* Sc2RbCsO4 (space group P4mm): ML-r²SCAN+rVV10 predicted band gap 3.9 eV
* Ta2ZrN4(131) (space group Cmcm): ML-DFT (r2SCAN) E_surf 1.8 J/m2
* cubic Au(100) on a rhombohedral Ga7Te10(01-12) substrate: ML-r²SCAN+rVV10 (remark: this method failed a lab check) work of interfacial separation 1.2 J/m2
* OsMnLa (space group Imma): ML-DFT (r2SCAN) bulk elastic modulus 105 GPa
* Sr2SnO4 (space group Cmce), Gd on Sr's site, in the growth that favours it most: ML-r²SCAN with HSE06 band edges (remark: further charges may be stable) defect formation energy at mid-gap -0.6 eV
* B26H36F2N4O6 (space group P-1): ML-r²SCAN+rVV10 hole effective mass m_h* 16 mₑ
* amorphous Ge0.6Hf0.4O2 on monolayer MoTe2: ML-r²SCAN with hybrid band edges (remark: a learned potential made the glass; this method failed a lab check) conduction band offset (Ge0.6Hf0.4O2 relative to MoTe2) 0.7 eV
* RbTaMoO2Te2 (space group Pmm2), neutral O vacancy, O-rich: ML-r²SCAN+rVV10 formation enthalpy 5.7 eV
* interface of AlGaAs (62.5% Al) with GaPSb (31.25% Sb), pseudomorphic on GaAs(001): ML-HSE06 with spin–orbit coupling (remark: this method failed a lab check) CBM of GaP0.6875Sb0.3125 relative to Al0.625Ga0.375As 0.0 eV
* Au4Si(321) (space group Im-3m): ML-DFT (r2SCAN) E_surf 0.7 J/m2
* MgAg2GeO2S2 (space group Fmm2): ML-GW (G₀W₀@HSE06) predicted band gap 2.4 eV
* BaSb (space group P-62m), temperature: 300: ML-DFT (r2SCAN) Tr(κ_L)/3 of the isotopically pure material at 300 K (BTE, r2SCAN functional) 1.9 W/m·K
* Si3AsH9 (space group P21/c): ML-r²SCAN+rVV10 bulk elastic modulus 8 GPa
* AlFe2CuSe4(101) (space group I-42m), from the bulk band edges: ML-DFT (r2SCAN) ionisation energy 5.4 eV
* In0.9375Ga0.0625As0.875Sb0.125/In0.375Al0.625Sb on InSb(001): ML-HSE06 with spin–orbit coupling (remark: this method failed a lab check) CBM of In0.375Al0.625Sb relative to In0.9375Ga0.0625As0.875Sb0.125 1.4 eV
* DyRbP2O7 (space group P21/c), C substituting for P (CP): ML-hybrid DFT (HSE06) (remark: further charges may be stable; 4f levels left out) (0/-) level relative to the valence band maximum 2.1 eV